Surrogate-model predictions

compound & space group & system & method & remark & result \\
\hline
wurtzite ZnO & P63mc & K on Zn's site next to Ta on Zn's site & surrogate HSE & shallow levels aren't counted & (+2/+1) defect level below the bottom of the conduction band 0.34 eV \\
wurtzite gallium nitride & P6_3mc & Mg(Ga)-Zr(Ga) & ML-HSE & - & binding energy of the complex (Mg(Ga)⁻¹ + Zr(Ga)⁺¹ → (Mg(Ga)–Zr(Ga))⁰, isolated defects minus complex) 0.54 eV \\